crystal; theory; remark; result
Al0.625Ga0.375P0.375Sb0.625/Si0.28125Ge0.59375Sn0.125 heterostructure, strained to GaAs (110); ML-HSE06 + SOC; this method failed a lab check; ΔEv (Al0.625Ga0.375P0.375Sb0.625 relative to Si0.28125Ge0.59375Sn0.125) -0.27 eV
indium antimonide/In0.375Al0.625Sb heterostructure, strained to InAs0.9375Sb0.0625 (001); ML-HSE06 + SOC; this method failed a lab check; ΔEv (InSb relative to In0.375Al0.625Sb) 0.44 eV